{"compound": "β-Al0.5In0.25Ga1.25O3/β-Al1.5In0.25Ga0.25O3 on β-Al1.25Ga0.75O3(001)", "method": "an ML model of a dielectric-dependent hybrid + spin-orbit coupling", "remark": "this method failed a lab check", "conduction band offset (β-Al1.5In0.25Ga0.25O3 relative to β-Al0.5In0.25Ga1.25O3) [eV]": 0.74}
{"compound": "SrGe3Si4", "space_group": "P-3m1", "system": "(11-22) surface plane", "method": "ML-DFT-r2SCAN", "WF [eV]": 4.13}
{"compound": "Sr2Al3Zn2", "space_group": "C2/m", "method": "ML-DFT-r2SCAN", "ħω_p [eV]": 4.10}
{"compound": "Sc5Ti3N8", "space_group": "C2/m", "system": "neutral N monovacancy (V_N), N-rich", "method": "ML-DFT-r2SCAN", "defect formation enthalpy ΔHf [eV]": 3.77}
{"compound": "Rb2NaAg9Pt6O18", "space_group": "R-3m", "method": "ML-DFT-HSE06", "estimated energy gap [eV]": 2.21}
{"compound": "Rh2InGa2", "space_group": "P4/mbm", "method": "ML-DFT-r2SCAN", "shear modulus of elasticity [GPa]": 57}
{"compound": "Y3Rh2Pt", "space_group": "P4/mmm", "method": "ML-DFT-r2SCAN", "ħω_p [eV]": 5.05}
{"compound": "a-La0.4B0.4Ti0.2O1.6", "method": "ML-DFT-r2SCAN", "remark": "a learned potential made the glass", "ε(0)": 16.4}
{"compound": "FrCsSc2S4", "space_group": "P4/mmm", "method": "ML-DFT-r2SCAN", "low-frequency dielectric constant": 13.4}
{"compound": "Mg3Zn3Sb8As8Rh2", "space_group": "R-3m", "method": "ML-DFT-r2SCAN", "ħω_p [eV]": 1.90}
{"compound": "Cd3Po7B4O23", "space_group": "P4", "method": "ML-r²SCAN+U, with HSE06's ε∞", "low-frequency dielectric constant": 26.5}
{"compound": "a-Al0.67Mg0.29B0.04O1.355", "method": "ML-r²SCAN+rVV10", "remark": "a learned potential made the glass", "elastic modulus [GPa]": 137}
{"compound": "CaPd2SnSb", "space_group": "P4mm", "method": "ML-DFT-r2SCAN", "estimated energy gap [eV]": 0.00}
{"compound": "ordered Hg0.25Cd0.5Zn0.25Sb", "space_group": "P21", "system": "(10-1) surface plane", "method": "an ML model of the study of adsorption in HSE06+D4 (starting from r²SCAN's structures)", "HSE06+D4 adsorption energy of nitrogen [eV]": 1.66}
{"compound": "Na2Ge2NpS4", "space_group": "C2/m", "method": "ML-DFT-HSE06", "estimated energy gap [eV]": 1.35}
{"compound": "Gd2Bi2Ti3O12", "space_group": "Pc", "method": "ML-r²SCAN+U", "shear modulus of elasticity [GPa]": 71}
{"compound": "interface of KTa0.25Sb0.75O3 with NaNbO3 on a (001) KTaO3 substrate", "method": "an ML model of a dielectric-dependent hybrid + spin-orbit coupling", "remark": "this method failed a lab check", "conduction band offset (NaNbO3 relative to KTa0.25Sb0.75O3) [eV]": 0.63}
{"compound": "Mg8In2Sn", "space_group": "C2/m", "method": "ML-DFT-r2SCAN", "shear modulus of elasticity [GPa]": 17.6}
{"compound": "I4/mcm Ta2Si(101) on Pa-3 BeSe2(100)", "method": "ML-r²SCAN+rVV10", "remark": "this method failed a lab check", "W_sep [J/m²]": 2.64}
{"compound": "BaNiF4", "space_group": "Cmc21", "system": "(010) surface plane, from the bulk band edges", "method": "ML-r²SCAN+U", "ionization energy [eV]": 7.53}
{"compound": "Li3NbO4·8H2O", "space_group": "P1", "method": "ML-DFT-HSE06", "ion-clamped dielectric constant": 2.36}
{"compound": "a-HfO2 with a Co3Ru overlayer", "method": "ML-DFT-r2SCAN", "remark": "a learned potential made the glass; this method failed a lab check", "EWF [eV]": 4.33}
{"compound": "Ag2SnTeSe2", "space_group": "Cmc21", "system": "Li replacing Sn (Li_Sn)", "method": "ML-r²SCAN+rVV10 with HSE06 band edges", "remark": "further charges may be stable", "(0/−) charge transition level above the VBM [eV]": 0.16}
{"compound": "ZrNBr", "space_group": "R-3m", "system": "Al replacing Zr (Al_Zr)", "method": "ML-DD-RSH-CAM", "remark": "further charges may be stable", "(0/−) charge transition level above the VBM [eV]": 0.60}
{"compound": "ScW7", "space_group": "Im-3m", "system": "(110) surface", "method": "ML-RPBE", "RPBE-calculated oxygen adsorption energy ΔE_O* [eV]": -2.10}
{"compound": "Ba6CoRh", "space_group": "P-1", "method": "ML-DFT-r2SCAN", "ħω_p [eV]": 1.48}
{"compound": "Sr3La3Ag3SeS2O6", "space_group": "P-1", "method": "ML-r²SCAN+rVV10", "effective mass of holes [m0]": 1.16}
{"compound": "BeSc2Se4", "space_group": "Pnma", "method": "ML-DFT-r2SCAN", "low-frequency dielectric constant": 15.2}
{"compound": "Sr2Ti3Ga", "space_group": "R-3m", "method": "ML-DFT-r2SCAN", "shear modulus of elasticity [GPa]": 27.2}
{"compound": "Ca2Pd6P", "space_group": "Fm-3m", "system": "(211) surface plane", "method": "ML-DFT-r2SCAN", "surface formation energy [J/m²]": 1.23}
{"compound": "Sr2AgZn7", "space_group": "Amm2", "system": "(010) surface plane", "method": "ML-r²SCAN+rVV10", "surface formation energy [J/m²]": 0.99}
{"compound": "Fe2Si3Ni22Ge4C6", "space_group": "P-31c", "system": "neutral Si vacancy, Si-rich", "method": "ML-DFT-r2SCAN", "defect formation enthalpy ΔHf [eV]": 1.65}